Estimates, from a fitted model

ML-estimated Debye θ [K]:
Ge2NiSr 308
LaSrNi0.9Mn0.1O4 389
RhAu5 181